Surrogate-model predictions

| crystal | functional | remark | result |
|---|---|---|---|
| Nb2O5(001) covered by hexagonal C(0001) | ML-estimated r2SCAN+rVV10 | this method failed a lab check: work of separation | interface separation energy 0.25 J/m² |
| ZnSiAs2(100) covered by SrPd2(100) | ML-estimated r2SCAN+rVV10 | this method failed a lab check: work of separation | interface separation energy 1.81 J/m² |
| TiSe2(0001) covered by CoSi(111) | ML-estimated r2SCAN+rVV10 | - | interface separation energy 1.94 J/m² |
| SrF2(111) covered by Mo3Si(111) | ML-estimated r2SCAN+rVV10 | this method failed a lab check: work of separation | interface separation energy 1.35 J/m² |
| BiO2(111) covered by TlInS2(0001) | ML-estimated r2SCAN+rVV10 | - | interface separation energy 0.49 J/m² |
| V(110) covered by PrHg(110) | ML-estimated r2SCAN+rVV10 | - | interface separation energy 2.85 J/m² |
| YSe(100) covered by IrO2(101) | ML-estimated r2SCAN+rVV10 | - | interface separation energy 3.35 J/m² |
| Pd13Te3(100) covered by bcc W(100) | ML-estimated r2SCAN+rVV10 | - | interface separation energy 5.42 J/m² |
| Cs2S3(110) covered by CoSn2(101) | ML-estimated r2SCAN+rVV10 | this method failed a lab check: work of separation | interface separation energy 0.39 J/m² |
| VB2(10-11) covered by ZrTe3(001) | ML-estimated r2SCAN+rVV10 | - | interface separation energy 0.96 J/m² |
| SiTe2(01-11) covered by Ir3Si4(100) | ML-estimated r2SCAN+rVV10 | - | interface separation energy 1.64 J/m² |
| Pt(100) covered by CoAl(111) | ML-estimated r2SCAN+rVV10 | - | interface separation energy 4.99 J/m² |
| Cu2ZnGeS4(001) covered by CuSe2(010) | ML-estimated r2SCAN+rVV10 | this method failed a lab check: work of separation | interface separation energy 0.47 J/m² |
| TiRu(111) covered by ScPt3(111) | ML-estimated r2SCAN+rVV10 | - | interface separation energy 4 J/m² |
| R-3 CrGeTe3(0001) on P63/mmc InSe(0001) | ML-estimated r2SCAN+rVV10 | - | interface separation energy 0.27 J/m² |
| ZnSiAs2(100) covered by ScNi2(100) | ML-estimated r2SCAN+rVV10 | this method failed a lab check: work of separation | interface separation energy 2.57 J/m² |
| ZrSi(010) covered by Nb3Te4(10-10) | ML-estimated r2SCAN+rVV10 | - | interface separation energy 1.43 J/m² |
| Zr(10-11) covered by HgIn(10-14) | ML-estimated r2SCAN+rVV10 | - | interface separation energy 2.6 J/m² |
| Ba(110) on SnO(001) (litharge structure) | ML-estimated r2SCAN+rVV10 | this method failed a lab check: a work of adhesion's change between two substrates | work of interfacial separation per unit area 0.53 J/m² |
| Ca2ZnN2(001) covered by PrScO3(101) | ML-estimated r2SCAN+rVV10 | - | interface separation energy 1.32 J/m² |
| TiS3(001) covered by SrH2(011) | ML-estimated r2SCAN+rVV10 | - | interface separation energy 0.48 J/m² |
| Nb3Te4(10-10) covered by HfMo2(100) | ML-estimated r2SCAN+rVV10 | - | interface separation energy 2.56 J/m² |
| TiRu(110) covered by Pd3Te2(110) | ML-estimated r2SCAN+rVV10 | - | interface separation energy 3.47 J/m² |
| La2BiO2(101) covered by Cu3Au(100) | ML-estimated r2SCAN+rVV10 | - | interface separation energy 1.69 J/m² |
| La2O2S(0001) covered by Ti2C(111) | ML-estimated r2SCAN+rVV10 | this method failed a lab check: work of separation | interface separation energy 2.2 J/m² |
| YF3(010) covered by LaGaO3(100) | ML-estimated r2SCAN+rVV10 | - | interface separation energy 1.33 J/m² |
| WN(10-10) covered by Fe(111) | ML-estimated r2SCAN+rVV10 | - | interface separation energy 2.94 J/m² |
| Co2MnGa(111) covered by Tb(0001) | ML-estimated r2SCAN+rVV10 | - | interface separation energy 4.25 J/m² |
| ScNiSb(110) covered by SrBiO3(10-1) | ML-estimated r2SCAN+rVV10 | - | interface separation energy 3.11 J/m² |
| P42/n Nb3Si(100) on R-3 MgPdF6(01-12) | ML-estimated r2SCAN+rVV10 | this method failed a lab check: work of separation | interface separation energy 5 J/m² |